Surrogate-model predictions for materials that may not exist:

Task: estimate the ML-HSE06 + SOC result for the InGaAs (In fraction 0.5)/In0.4375Ga0.5625As0.25P0.75 heterojunction on a (001) In0.875Al0.125As substrate (remark: this method failed a lab check).
Answer: hole barrier from the first layer into the second 0.1 eV

Task: estimate the ML-HSE06 + SOC result for the InAlP (In fraction 0.625)/InGaP (In fraction 0.6875) heterojunction on a (001) GaP substrate (remark: this method failed a lab check).
Answer: hole barrier from the first layer into the second -0.2 eV

Task: estimate the ML-HSE06 + SOC result for the MgSeTe (Te fraction 0.125)/InGaP (In fraction 0.6875) heterojunction on a (001) In0.375Ga0.625P substrate (remark: this method failed a lab check).
Answer: hole barrier from the first layer into the second -0.8 eV

Q: What does ML-HSE06 + SOC give for Ge0.9375Sn0.0625/Si0.78125Ge0.21875 on GaAs0.4375P0.5625(001) (remark: this method failed a lab check)?
A: The hole barrier from the first layer into the second is 0.9 eV.